Within ML-r2SCAN, Al5 Ba2 Ge4 (Cmce, no. 64) is found to have a plasma frequency of 2.99 eV.
TaVTc2 (Fm-3m) was studied in ML-r2SCAN, where its plasma frequency equals 4.17 eV.
Bi1 In4 Sn2 (R-3m, no. 166) was studied in ML-r2SCAN, where its plasma frequency equals 7.72 eV.
Within ML-r2SCAN, Zr8Co2Os (C2/m) is found to have a plasma frequency of 2.33 eV.
Fe2 Ir1 Pd4 (Immm, no. 71) was studied in ML-r2SCAN, where its plasma frequency equals 4.47 eV.
Mg1 Ni2 Si1 (Fm-3m, no. 225) was studied in ML-r2SCAN, where its plasma frequency equals 6.96 eV.
Within ML-r2SCAN, Ca14 Cu8 Ni4 Sr7 (F222, no. 22) is found to have a plasma frequency of 2.16 eV.
Within ML-r2SCAN, Er6 Ge14 Nb9 Ni5 (P4/m, no. 83) is found to have a plasma frequency of 1.75 eV.
Within ML-r2SCAN, La6Co3Si6Sb2 (R-3) is found to have a plasma frequency of 1.59 eV.
Nb1 Pd14 Sb1 (P4/mmm, no. 123) was studied in ML-r2SCAN, where its plasma frequency equals 3.36 eV.
La2Zn3Ni5 (Ibam) was studied in ML-r2SCAN, where its plasma frequency equals 2.74 eV.
Within ML-r2SCAN, Ga2 Sc1 Zn6 (Immm, no. 71) is found to have a plasma frequency of 5.18 eV.
Ca2 Cu1 Pt6 Si1 (C2, no. 5) was studied in ML-r2SCAN, where its plasma frequency equals 3.50 eV.
Pd5 Rh2 Y5 (C2/m, no. 12) was studied in ML-r2SCAN, where its plasma frequency equals 3.08 eV.
Within ML-r2SCAN+rVV10, from the Fermi surface, Au1 C2 Ni1 V4 (P-6m2, no. 187) is found to have a mean plasma frequency of 3.12 eV.
Hf3 Rh4 Sb1 (C2/m, no. 12) was studied in ML-r2SCAN, where its plasma frequency equals 2.82 eV.